README: all listed values are machine-learned estimates of what the stated method would give and should not be cited as calculations or measurements. Some random noise has been added.

The table lists the estimated r2SCAN work of separation after relaxation for Pt(111) on spinel-type MgAl2O4(001) with 13.1 atoms/nm² of H where the two meet (remark: not checked against measurements) as 0.1 J/m².
If estimated r2SCAN is used for one Pt atom in an interstitial position in the interfacial region of WGe2/Si(001) (remark: an idealized interface), the resulting dopant segregation energy (best interface site relative to the semiconductor interior, negative if the interface is preferred) is -1.7 eV.
Evaluating the segregation energy per atom (most stable interface position minus a position inside the semiconductor) for W at an interstitial site sitting between the Rh film and the Si(111) surface (remark: an idealized interface) with estimated r2SCAN gives -3.1 eV.
With the estimated r2SCAN functional, the relaxed adhesion energy (work per area to split the interface, minimized over which surface keeps the impurity) for LaOBr(001) (matlockite structure) covered first with Cr at 12.8 atoms per nm² and then with Ni(111) (remark: not checked against measurements) works out to about 0.29 J/m².
Estimated r2SCAN segregation energy for the Fe_i defect at an interface site in the Mg/Si(111) stack (remark: an idealized interface): -1.38 eV.
With exchange and correlation described by estimated HSE06, the neutral binding energy (referenced to the two isolated neutral defects, positive if pairing is favoured) for a single Be atom replacing Si and Ru at a site normally held by Si in adjacent positions in the SiGe (F-43m) lattice is 0.3 eV.
Turning to one Sb atom in place of a host Si atom sitting between the amorphous SiO2 film and the SiGe3(001) surface (remark: an idealized interface; a learned potential made the glass), the estimated r2SCAN interface segregation energy (referenced to the dopant inside the semiconductor, negative if the best interface site attracts it) amounts to -0.8 eV.
If you need the pair binding energy (neutral charge states, negative if unbound) for one Nb atom in an interstitial position adjacent to one vanadium atom in place of a host Si atom in 4H-SiC, estimated HSE06 gives about 2.2 eV.
The pairing energy (isolated neutral defects minus neutral pair, positive if bound) that estimated HSE06 assigns to a complex of interstitial Ti and Si on the O sublattice at nearest-neighbour separation in α-Al2O3 is 5.5 eV.
Entry for Ba at a site normally held by Si as a nearest neighbour of the As_Si substitutional defect in β-Si3N4: estimated HSE06 pair binding energy (energy of the isolated neutral defects minus that of the neutral pair) = 5.2 eV.
At the estimated HSE06 level, the interstitial detachment energy (cost of moving the added interstitial far from the cluster, all species neutral) for the defect in silicon made by adding an extra vanadium atom between lattice sites to a vacancy with four Be on neighbouring lattice sites is about 2.28 eV.
In this work, the relaxed work of separation for rutile-type RuO2(110) covered first with 8.9e14 atoms/cm² of O and then with Pd(111) (remark: this method has passed no lab check, and failed one on pairs that react) at the estimated r2SCAN+rVV10 level is about 1.5 J/m2.
